Machine-learning estimates, not calculations

estimated HSE06 hybrid DFT predicts that the N–vacancy complex (N_i–V_Hf) in monoclinic HfO2 has a binding energy (positive if they attract) (between neutral defects) of 4.99 eV. ML-estimated HSE06 hybrid DFT predicts that the Sc–Pt complex (Sc_Si–Pt_C) in 4H-SiC has a binding energy (positive if they attract) (between neutral defects) of 2.32 eV. estimated HSE06 hybrid DFT gives the C–Ga complex (C_i–Ga_Si) in low quartz (SiO2) a binding energy (positive if they attract) (Ga_Si(-1) + C_i(0) → Ga_Si–C_i(-1)) of 0.46 eV.